These calculated values have been blurred a little, so none is exact

{"compound": "Ge-I", "system": "In_Ge-Sb_Ge pair", "method": "approximate HSE06", "binding energy in the neutral charge state [eV]": 1.07}
{"compound": "La2O3", "space_group": "P-3m1", "system": "migration of interstitial ruthenium, hexagonal, charge +1, unpaired electrons: 1", "method": "approximate r2SCAN", "migration energy (within the (0 0 1) plane) [eV]": 1.86}
{"compound": "monoclinic HfO2", "space_group": "P21/c", "system": "complex of Al in place of one Hf atom and an O vacancy", "method": "approximate HSE06", "binding energy of the complex formed via Al_Hf(-1) + v_O(0) → Al_Hf–v_O(-1) [eV]": -0.11}
{"compound": "Si", "space_group": "Fd-3m", "system": "Sn migration by the vacancy mechanism, diamond-cubic, on Si's site, paired with a vacancy of Si, charge -1, unpaired electrons: 1", "method": "approximate HSE06", "long-range migration barrier (in all three dimensions) [eV]": 1.7}
{"compound": "Mo", "space_group": "Im-3m", "system": "interstitial carbon diffusion, bcc", "method": "approximate r2SCAN", "migration barrier (in all three dimensions) [eV]": 1.04}
{"compound": "4H-SiC", "system": "Si at a site normally held by C as a nearest neighbour of one H atom in an interstitial position", "method": "approximate HSE06", "E_B (neutral) [eV]": 0.32}
{"compound": "zircon (ZrSiO4)", "system": "La_Zr-P_Si complex", "method": "approximate HSE06", "transition level below conduction band (0/-2) [eV]": 0.94}
{"compound": "CuAu-I ordered InGaAs2", "space_group": "P-4m2", "system": "S in place of one As atom next to Si on the Ga site, an ordered alloy", "method": "approximate HSE06", "binding energy (positive if they attract) (S_As(+1) + Si_Ga(+1) → S_As–Si_Ga(+2)) [eV]": -0.49}